- O$_9$SnSr$_3$ (space group Cc): ML-r2SCAN+U and HSE06 maximum energy harvesting figure of merit 2.1 GPa
- CoNiO$_6$Te (space group P4$_2$nm): ML-PBEsol+U maximum energy harvesting figure of merit 0.5 GPa